Cr(110)/monolayer HfSe$_2$ contact; ML-r2SCAN+rVV10; unrelaxed interfacial cleavage energy: 1.88 J/m²